Rough figures, taken from calculations and perturbed at random.

When migration of the As_N–V_N pair in Si₂N₂O (Cmc2₁, orthorhombic, q=+1) (remark: The program warned of excitonic_instability at the lowest form or on the highest hop, so an electronic state may not be the lowest; At the highest saddle the closed shell isn't the lowest electronic state) is treated with approximate r²SCAN, the highest saddle-point energy for solute jumps is about 3.7 eV.
Note that the approximate r²SCAN highest saddle-point energy for solute jumps for migration of the N_S–V_S pair in WS₂ (P6₃/mmc, bulk 2H, q=+1) is 4.10 eV.
For migration of the Al_Ag–V_Ag pair in Ag (Fm-3m, fcc), we find the approximate r²SCAN highest saddle-point energy for solute jumps to be 0.45 eV.
Going by approximate r²SCAN, the highest saddle-point energy for solute jumps for migration of the Zn_Pt–V_Pt pair in Pt (Fm-3m, fcc) should be 0.49 eV.
Within the approximate r²SCAN approximation, the highest saddle-point energy for solute jumps for migration of the F_O–V_O pair in ZnO (P6₃mc, wurtzite, q=+3) (remark: The guest and the vacancy have formal charges of one sign, so they may repel, and be kept together only by the definition; The lowest form's or the saddle's largest moves, in the smaller cell and then in HSE06, add up to over 0.8 Å, so HSE06's value is less sure) takes the value about 0.8 eV.
For a system consisting of migration of the F_O–V_O pair in SnO₂ (P4₂/mnm, rutile, q=+3) (remark: The guest and the vacancy have formal charges of one sign, so they may repel, and be kept together only by the definition), the approximate r²SCAN highest saddle-point energy for solute jumps is about 1.3 eV.
Note that the approximate HSE06 highest saddle-point energy for solute jumps for migration of the N_S–V_S pair in WS₂ (P6₃/mmc, bulk 2H, q=+1) is 3.68 eV.
If approximate HSE06 is used for Sb migration by the vacancy mechanism in SiC (F-43m, 3C, on Si's site, paired with a vacancy of Si, charge +1, unpaired electrons: 2), the resulting highest saddle-point energy for solute jumps is about 5.61 eV.
As for migration of the B_Ge–V_Ge pair in Ge (Fd-3m, diamond-cubic, q=-1) (remark: At the lowest form or the saddle a carrier is only weakly bound, and spreads over much of the supercell), the highest saddle-point energy for solute jumps with approximate r²SCAN comes out at 2.51 eV.
Approximate HSE06 highest saddle-point energy for solute jumps for migration of the O_N–V_N pair in BN (P6₃/mmc, hexagonal, q=+2) (remark: The guest and the vacancy have formal charges of one sign, so they may repel, and be kept together only by the definition; At the highest saddle the closed shell isn't the lowest electronic state): about 5.8 eV.
With approximate r²SCAN, the highest saddle-point energy for solute jumps for migration of the Y_La–V_La pair in La₂O₃ (P-3m1, hexagonal, q=-3) is 2.0 eV.
According to approximate r²SCAN, the highest saddle-point energy for solute jumps for migration of the Mg_Ti–V_Ti pair in Ti (P6₃/mmc, hcp) equals 0.79 eV.
For a system consisting of migration of the In_Y–V_Y pair in Y₂O₃ (Ia-3, bixbyite, q=-3), the approximate r²SCAN highest saddle-point energy for solute jumps is about 2.2 eV.
